According to ML-r2SCAN meta-GGA, silicon dissolved at low concentration in Mg (P6_3/mmc) has a dissolution energy from the elemental solute of 0.1 eV. At the ML-r2SCAN meta-GGA level, Ca2CoH2PtO7 (Fddd) shows an effective mass of electrons of 6 m_0.